Machine-learning estimates, not calculations

Compound	Case	Functional	Pair binding energy at total charge -1 [eV]
m-ZrO2	Hf_Zr-K_i pair	ML-HSE06	0.11